TaSr metallic glass (atomic ratio Ta:Sr = 63:37, 2.815 g/cm3); ML-r2SCAN (remark: a learned potential made the glass); static dielectric constant: 16
amorphous Sn17S46Se37; ML-r2SCAN (remark: a learned potential made the glass); static dielectric constant: 8
amorphous Hf91Sc7Si2 oxide; ML-r2SCAN (remark: a learned potential made the glass); static dielectric constant: 19
a-Hf21.4Al8.2Sc6.1O64.3; ML-r2SCAN (remark: a learned potential made the glass); static dielectric constant: 17